According to ML-DFT-r2SCAN, SrCd₂O₃ (space group Immm) has a clamped-ion permittivity ε∞ computed with the r2SCAN functional of 4.77.